Within ML-r2SCAN+rVV10 with HSE06 band edges, a tetragonal TaAs(001)/zircon-type HfSiO4(101) Schottky contact (remark: this method failed a lab check) is found to have an n-type barrier height of 2.57 eV.